Estimated by a model fitted to DFT

At the ML-r2SCAN+rVV10 level, P63/mmc La(0001) on P-3m1 Co2AlSi2(0001) shows a work of separation per unit area of 3.6 J/m².